Machine-learning estimates, not calculations

* Fe(110) on YB6(111) (calcium hexaboride structure): surrogate r2SCAN+rVV10 (remark: this method has passed no lab check, and failed one on pairs that react) work of separation 3.2 J/m²
* hexagonal ZrB₂(101̄1)/hexagonal Hf(0001): surrogate r2SCAN+rVV10 work of separation 4.3 J/m²
* orthorhombic SrHfO₃(010)/tetragonal PbClF(001): surrogate r2SCAN+rVV10 work of separation 0.8 J/m²
* Fm-3m ScSe(100) on R-3m CaCN2(01-12): surrogate r2SCAN+rVV10 (remark: this method failed a lab check: work of separation) work of separation 0.8 J/m²
* tetragonal CuAu(101)/cubic CdTe(110): surrogate r2SCAN+rVV10 (remark: this method failed a lab check: work of separation) work of separation 1 J/m²
* cubic PrHg(110)/hexagonal CuScO₂(101̄0): surrogate r2SCAN+rVV10 (remark: this method failed a lab check: work of separation) work of separation 1.2 J/m²
* monoclinic Ni₃Sn₄(001)/trigonal Sb₂Te(0001): surrogate r2SCAN+rVV10 work of separation 1 J/m²
* trigonal Nd₂O₂S(0001)/hexagonal BN(0001): surrogate r2SCAN+rVV10 work of separation 0.3 J/m²
* hexagonal K₃Bi(0001)/trigonal Ac₂O₃(0001): surrogate r2SCAN+rVV10 work of separation 0.3 J/m²
* cubic SrMg(110)/rhombohedral ZnTiO₃(101̄4): surrogate r2SCAN+rVV10 (remark: this method failed a lab check: work of separation) work of separation 1.7 J/m²
* hexagonal Pt₂Si₃(0001)/cubic K₂PdCl₆(111): surrogate r2SCAN+rVV10 (remark: this method failed a lab check: work of separation) work of separation 1.2 J/m²
* hexagonal AlTi₄N₃(0001)/monoclinic ZrTe₃(001): surrogate r2SCAN+rVV10 work of separation 2.4 J/m²
* monoclinic TaAs₂(101̄)/tetragonal TaP(103): surrogate r2SCAN+rVV10 work of separation 1.2 J/m²
* trigonal NiTe₂(0001)/monoclinic Nb₂Se(001): surrogate r2SCAN+rVV10 work of separation 0.8 J/m²
* cubic La(110)/cubic Si(100): surrogate r2SCAN+rVV10 (remark: this method failed a lab check: work of separation) work of separation 3.4 J/m²
* Pm-3m FeCo(110) on P63/mmc Cr2AlC(0001): surrogate r2SCAN+rVV10 work of separation 5.6 J/m²
* cubic Pd(100)/cubic TbHg(100): surrogate r2SCAN+rVV10 work of separation 4.4 J/m²
* tetragonal RuO₂(101)/cubic LaSe(100): surrogate r2SCAN+rVV10 work of separation 2.8 J/m²
* Cmcm ScGe(111) on I4/mcm Fe2B(101): surrogate r2SCAN+rVV10 work of separation 2.8 J/m²
* rhombohedral Ni₃Se₂(101̄1)/tetragonal CdGeAs₂(100): surrogate r2SCAN+rVV10 (remark: this method failed a lab check: work of separation) work of separation 1.1 J/m²
* tetragonal Hf₂Si(211)/cubic ZrRu(110): surrogate r2SCAN+rVV10 work of separation 4.1 J/m²
* orthorhombic IrGe(011)/tetragonal PbClF(001): surrogate r2SCAN+rVV10 (remark: this method failed a lab check: work of separation) work of separation 0.4 J/m²
* cubic ZrRh₃(110)/rhombohedral Bi(011̄2): surrogate r2SCAN+rVV10 work of separation 3 J/m²
* tetragonal Ag₂BaGeS₄(110)/monoclinic As₂Te₃(100): surrogate r2SCAN+rVV10 work of separation 0.4 J/m²
* cubic PdCu₃(100)/cubic AlAs(100): surrogate r2SCAN+rVV10 (remark: this method failed a lab check: work of separation) work of separation 2.2 J/m²
* cubic YIr₂(110)/tetragonal BaO₂(001): surrogate r2SCAN+rVV10 (remark: this method failed a lab check: work of separation) work of separation 3.3 J/m²
* orthorhombic CrB₄(101)/tetragonal BaO₂(001): surrogate r2SCAN+rVV10 (remark: this method failed a lab check: work of separation) work of separation 3.9 J/m²
* trigonal CaSb₂O₆(101̄2)/cubic MgS(100): surrogate r2SCAN+rVV10 work of separation 1 J/m²
* hexagonal Zr(0001)/orthorhombic Ag₂GeO₃(001): surrogate r2SCAN+rVV10 (remark: this method failed a lab check: work of separation) work of separation 3.9 J/m²
* R-3m RbLaSe2(10-14) on C2/c LuNbO4(110): surrogate r2SCAN+rVV10 work of separation 0.8 J/m²
* cubic YPt₂(110)/monoclinic GdTaO₄(001): surrogate r2SCAN+rVV10 (remark: this method failed a lab check: work of separation) work of separation 1.8 J/m²
* tetragonal NbAs(103)/hexagonal PbI₂(0001): surrogate r2SCAN+rVV10 (remark: this method failed a lab check: work of separation) work of separation 0.3 J/m²